Values estimated by a neural network for real and hypothetical materials (not first-principles results):

Crystal & Space group & Theory & Result \\
\hline
ordered Hf$_{0.5}$Ti$_{0.5}$Ir & P4$_2$/n, #86 & ML-DFT-r2SCAN & bulk modulus K 222 GPa \\
Ba$_2$InAlO$_5$ & Imma, #74 & ML-r2SCAN and PBEsol & electronic dielectric constant 4.12 \\